Surrogate-model predictions

Formula & Space group & Case & Functional & E$_{bind}$ (neutral pair from neutral constituents, energy cost of separating the pair) [eV] \\
\hline
beta-Ga$_{2}$O$_{3}$ & C2/m & nearest-neighbor Ge$_{Ga}$–Ga$_{i}$ pair & estimated HSE & 0.22 \\